CdZnTe₂(001) covered by OsB₂ was studied in ML-r²SCAN, where its areal energy density of the interface equals 1.77 J/m².

Within ML-r²SCAN, Zr on AlSb(110) is found to have an areal energy density of the interface of -0.27 J/m².

ZnS(001) covered by NiGa was studied in ML-r²SCAN, where its areal energy density of the interface equals 1.04 J/m².

BeTe(110) covered by Ti₃SiC₂ was studied in ML-r²SCAN, where its areal energy density of the interface equals -0.63 J/m².

TiCr2 on c-BN(110) was studied in ML-r²SCAN, where its areal energy density of the interface equals 2.97 J/m².

Within ML-r²SCAN, MoIr on ZnO(000-1) is found to have an areal energy density of the interface of 1.84 J/m².

GaN(10-10) covered by Mg₃La was studied in ML-r²SCAN, where its areal energy density of the interface equals -0.33 J/m².

Within ML-r²SCAN, AlGaAs₂(110) covered by Rh₂Si is found to have an areal energy density of the interface of 0.85 J/m².